# Machine-learning estimates

[ML-r²SCAN+rVV10] a-C10H40Si50 (mass density 2.402 g cm⁻³) (remark: a learned potential made the glass): Young's modulus of elasticity = 116 GPa
[ML-r²SCAN+rVV10] amorphous La41Al38B21 oxynitride with 42% N (remark: a learned potential made the glass): Young's modulus of elasticity = 91 GPa
[ML-r²SCAN+rVV10] a-(ZnO)0.67(GeO2)0.21(WO3)0.12 (remark: a learned potential made the glass): Young's modulus of elasticity = 76 GPa
[ML-r²SCAN+rVV10] amorphous Ge20S43Te37 (remark: a learned potential made the glass): Young's modulus of elasticity = 17 GPa
[ML-r²SCAN+rVV10] a-Si34As18Te22S26 (at.%) (remark: a learned potential made the glass): Young's modulus of elasticity = 22 GPa
[ML-r²SCAN+rVV10] a-Y0.39Si0.29Al0.21B0.11O1.2N0.3 (remark: a learned potential made the glass): Young's modulus of elasticity = 110 GPa
[ML-r²SCAN+rVV10] amorphous Hf85B12Sn3 oxide (remark: a learned potential made the glass): Young's modulus of elasticity = 142 GPa
[ML-r²SCAN+rVV10] a-(Ta2O5)0.29(HfO2)0.374(SiO2)0.335 (remark: a learned potential made the glass): Young's modulus of elasticity = 89 GPa
[ML-r²SCAN+rVV10] amorphous Zr47La29Nb16Si8 oxide (remark: a learned potential made the glass): Young's modulus of elasticity = 103 GPa
[ML-r²SCAN+rVV10] a-(ZrO2)0.47(HfO2)0.437(Sc2O3)0.093 (remark: a learned potential made the glass): Young's modulus of elasticity = 143 GPa
[ML-r²SCAN+rVV10] a-Ge24Sb50Te16Se10 (at.%) (remark: a learned potential made the glass): Young's modulus of elasticity = 32 GPa
[ML-DFT-r2SCAN] Fe81Zr6Si13 amorphous alloy (at.%) (remark: a learned potential made the glass; the modulus is about 15% above a fully relaxed glass's): Young's modulus of elasticity = 145 GPa